Estimated by a model fitted to DFT

| Compound | Functional | Remark | Work of separation [J m-2] |
|---|---|---|---|
| cerium(111) in contact with Mo-ended dimolybdenum boride (001) (CuAl2 structure) | ML-r2SCAN+rVV10 | this method has passed no lab check, and failed one on pairs that react | 3.7 |
| Fm-3m Yb(111) on P63/mmc Mg(10-11) | ML-r2SCAN+rVV10 | - | 1.5 |
| Ag(111) on ZnGa2O4(001) (spinel structure) | ML-r2SCAN+rVV10 | this method failed a lab check: a work of adhesion's change between two substrates | 1.1 |
| cubic cobalt aluminide (110)/sulvanite-type copper tantalum telluride (100) interface | ML-r2SCAN+rVV10 | this method failed a lab check: work of separation | 1.1 |
| skutterudite iridium triarsenide (100)/tetragonal barium orthostannate (001) interface | ML-r2SCAN+rVV10 | - | 0.7 |
| cubic HfRu(110)/orthorhombic platinum digermanide (101) interface | ML-r2SCAN+rVV10 | - | 3.4 |
| hexagonal close-packed lutetium(10-10)/hexagonal tantalum diboride (10-11) interface | ML-r2SCAN+rVV10 | - | 3.4 |
| NaCl-type terbium nitride (100)/wolframite-type indium niobate (010) interface | ML-r2SCAN+rVV10 | - | 1.9 |
| cubic indium phosphide (110)/trigonal CaMg2Bi2(0001) interface | ML-r2SCAN+rVV10 | - | 0.9 |
| I4/mcm Pt3Ge(101) on R-3m SrCN2(01-12) | ML-r2SCAN+rVV10 | this method failed a lab check: work of separation | 0.9 |
| hexagonal close-packed osmium(0001)/cubic Ba3SnO(110) interface | ML-r2SCAN+rVV10 | - | 1.3 |
| tetragonal barium titanate (100)/cubic Li2AgSb(110) interface | ML-r2SCAN+rVV10 | - | 1.4 |
| tetragonal zinc silicon arsenide (110)/tetragonal copper aluminum diselenide (110) interface | ML-r2SCAN+rVV10 | - | 1.4 |
| orthorhombic Pd2B(010)/ζ-Fe2N-type ditungsten carbide (101) interface | ML-r2SCAN+rVV10 | - | 3.5 |
| tetragonal BaCu2O2(001)/cubic cadmium sulfide (110) interface | ML-r2SCAN+rVV10 | - | 1 |
| wolframite-type indium niobate (110)/cubic carbon(100) interface | ML-r2SCAN+rVV10 | - | 1.4 |
| cubic trimolybdenum silicide (110)/ReO3-type uranium trioxide (110) interface | ML-r2SCAN+rVV10 | this method failed a lab check: work of separation | 2.5 |
| lead(001) in contact with Si-ended lanthanum oxyorthosilicate (010) (X1 oxyorthosilicate structure) | ML-r2SCAN+rVV10 | this method failed a lab check: a work of adhesion's change between two substrates | 0.4 |
| hexagonal Hf5Ge3(10-10)/tetragonal TaMoN(001) interface | ML-r2SCAN+rVV10 | - | 3.1 |
| tetragonal Nb4N5(100)/trigonal tantalum hemicarbide (0001) interface | ML-r2SCAN+rVV10 | - | 3.9 |
| trigonal silicon ditelluride (01-11)/fluorite-type PtIn2(110) interface | ML-r2SCAN+rVV10 | - | 1 |
| Im-3m Nb(110) on Cmcm TaB(111) | ML-r2SCAN+rVV10 | - | 4.8 |
| L12-ordered CuAu3(110)/cubic lanthanum monosulfide (100) interface | ML-r2SCAN+rVV10 | - | 2 |
| hexagonal SrAg5(0001)/orthorhombic CsCuO(110) interface | ML-r2SCAN+rVV10 | this method failed a lab check: work of separation | 0.4 |
| I4/mcm Co2B(110) on Pm-3m Ti3AlC(100) | ML-r2SCAN+rVV10 | - | 4.4 |
| MgCu2-type ScNi2(110)/hexagonal SrAg5(0001) interface | ML-r2SCAN+rVV10 | - | 2.6 |
| rhombohedral molybdenum diboride (10-11)/rhombohedral trinickel diselenide (11-20) interface | ML-r2SCAN+rVV10 | - | 4.1 |
| hexagonal Nb3S4(10-10)/rhombohedral nickel(II) sulfide (02-21) interface | ML-r2SCAN+rVV10 | - | 1.8 |
| orthorhombic iron carbide (110)/cubic SiC2N4(111) interface | ML-r2SCAN+rVV10 | this method failed a lab check: work of separation | 1.5 |
| cubic lutetium monosulfide (100)/α-Ti3SiC2(0001) interface | ML-r2SCAN+rVV10 | - | 2.7 |
| hexagonal cobalt(10-10)/cubic indium phosphide (111)B interface | ML-r2SCAN+rVV10 | this method failed a lab check: work of separation | 2.7 |
| Pnma Ni2Ge(101) on Immm Ti3B4(001) | ML-r2SCAN+rVV10 | - | 3.9 |